{"formula": "Pt3Se", "sg": "R-3m, #166", "xc": "ML-r2SCAN+rVV10", "density of states at the Fermi energy [per eV per atom]": 0.7}
{"formula": "Au9Ir2Pt", "sg": "P4/mmm, #123", "xc": "ML-r²SCAN", "density of states at the Fermi energy [per eV per atom]": 0.57}